Surrogate-model predictions

1. tetragonal Zr2Ni(110)/hexagonal Dy(0001) interface: ML-predicted r2SCAN+rVV10 work of separation 2.92 J m⁻²
2. hexagonal NiAs(10-11)/bcc V(110) interface: ML-predicted r2SCAN+rVV10 work of separation 4.08 J m⁻²
3. orthorhombic Rb2S3(010)/orthorhombic perovskite NaMgF3(101) interface: ML-predicted r2SCAN+rVV10 work of separation 0.67 J m⁻²
4. Im-3m W(111) on R-3m RbTmO2(10-14): ML-predicted r2SCAN+rVV10 (remark: this method failed a lab check: work of separation) work of separation 1.78 J m⁻²
5. monoclinic HfTe3(001)/hexagonal WC(11-20) interface: ML-predicted r2SCAN+rVV10 work of separation 1.33 J m⁻²
6. rhombohedral B13C2(01-12)/hexagonal Ru(10-10) interface: ML-predicted r2SCAN+rVV10 work of separation 4.54 J m⁻²
7. tetragonal Cr5B3(101)/orthorhombic ScGe2(010) interface: ML-predicted r2SCAN+rVV10 work of separation 4.37 J m⁻²
8. Pm-3m MgAg(110) on Fm-3m CaTe(100): ML-predicted r2SCAN+rVV10 (remark: this method failed a lab check: work of separation) work of separation 0.61 J m⁻²
9. P63/mmc Zr(10-11) on F-43m ZnSe(110): ML-predicted r2SCAN+rVV10 (remark: this method failed a lab check: work of separation) work of separation 2.24 J m⁻²
10. Cmc21 MoP2(111) on I-42d CuPN2(100): ML-predicted r2SCAN+rVV10 (remark: this method failed a lab check: work of separation) work of separation 2 J m⁻²
11. β-W(100)/orthorhombic K2S3(010) interface: ML-predicted r2SCAN+rVV10 (remark: this method failed a lab check: work of separation) work of separation 3.23 J m⁻²
12. cubic ZrIr3(111)/cubic VN(100) interface: ML-predicted r2SCAN+rVV10 work of separation 2.88 J m⁻²
13. hexagonal Mg(0001)/orthorhombic InPO4(112) interface: ML-predicted r2SCAN+rVV10 (remark: this method failed a lab check: work of separation) work of separation 1.74 J m⁻²
14. Fdd2 Sr3P4(110) on P212121 BaGeO3(001): ML-predicted r2SCAN+rVV10 work of separation 0.79 J m⁻²
15. cubic Fe(110)/tetragonal TiSb2(112) interface: ML-predicted r2SCAN+rVV10 work of separation 3.2 J m⁻²
16. cubic ZrRh3(110)/tetragonal BaSrTi2O6(100) [perovskite (110)] interface: ML-predicted r2SCAN+rVV10 (remark: this method failed a lab check: work of separation) work of separation 1.96 J m⁻²
17. TiO2(110) [P42/mnm]/tetragonal MgH2(100) interface: ML-predicted r2SCAN+rVV10 work of separation 1.01 J m⁻²
18. tetragonal FePt(001)/cubic Fe(100) interface: ML-predicted r2SCAN+rVV10 work of separation 4.38 J m⁻²
19. hcp Er(10-11)/cubic BaF2(110) interface: ML-predicted r2SCAN+rVV10 (remark: this method failed a lab check: work of separation) work of separation 0.92 J m⁻²
20. hexagonal Pt2Si3(0001)/α-BiNbO4(110) interface: ML-predicted r2SCAN+rVV10 (remark: this method failed a lab check: work of separation) work of separation 1.6 J m⁻²
21. La(111) on a Ga2O3(0001) (corundum structure) substrate: ML-predicted r2SCAN+rVV10 (remark: this method failed a lab check: a work of adhesion's change between two substrates) work of separation 2.52 J m⁻²
22. Co(0001) on Mo-ended SrMoO3(001) (cubic perovskite structure): ML-predicted r2SCAN+rVV10 (remark: this method has passed no lab check, and failed one on pairs that react) work of separation 2.49 J m⁻²
23. cubic Laves phase YNi2(111)/rhombohedral Y2C(0001) interface: ML-predicted r2SCAN+rVV10 work of separation 2.27 J m⁻²
24. tetragonal PdHg(101)/orthorhombic Pd2B(101) interface: ML-predicted r2SCAN+rVV10 work of separation 2.47 J m⁻²
25. tetragonal MoSi2(001)/cubic SrHg(110) interface: ML-predicted r2SCAN+rVV10 work of separation 1.98 J m⁻²
26. α-Li3N(10-10)/half-Heusler YNiSb(110) interface: ML-predicted r2SCAN+rVV10 work of separation 1.31 J m⁻²
27. cubic YbHg(111)/trigonal HfTe2(0001) interface: ML-predicted r2SCAN+rVV10 work of separation 1.16 J m⁻²
28. hexagonal ZrNi3(0001)/rhombohedral MgAl2Se4(0001) interface: ML-predicted r2SCAN+rVV10 (remark: this method failed a lab check: work of separation) work of separation 0.66 J m⁻²
29. MAX-phase Zr2InN(0001)/cubic Ge(110) interface: ML-predicted r2SCAN+rVV10 (remark: this method failed a lab check: work of separation) work of separation 3.47 J m⁻²
30. Al(111) on SiO2(0001) (quartz structure): ML-predicted r2SCAN+rVV10 (remark: this method failed a lab check: a work of adhesion's change between two substrates) work of separation 0.25 J m⁻²
31. P41212 TeO2(101) on Pnnm PtO2(010): ML-predicted r2SCAN+rVV10 work of separation 0.5 J m⁻²
32. P-62m Pd2Ge(11-21) on R-3 CaPdF6(01-12): ML-predicted r2SCAN+rVV10 (remark: this method failed a lab check: work of separation) work of separation 1.09 J m⁻²